Surrogate-model predictions

| Formula | Theory | Work of separation W_sep [J m-2] |
|---|---|---|
| Pnma Sn2S3(101) on F-43m SiGe(110) | ML-r²SCAN+rVV10 | 0.72 |
| Ba2SnO4(001)/KTbS2(10-14) interface | ML-r²SCAN+rVV10 | 0.97 |
| CuAlSe2(110)/PbTe(110) interface | ML-r²SCAN+rVV10 | 0.49 |
| NbP(101)/NdB6(111) interface | ML-r²SCAN+rVV10 | 1.97 |